Machine-learning estimates, not calculations

ML-predicted r²SCAN+rVV10 predicts that Bi(0001) on NaF(001) (rock salt structure) (remark: this method failed a lab check: a work of adhesion's change between two substrates) has a work of separation of 0.18 J/m².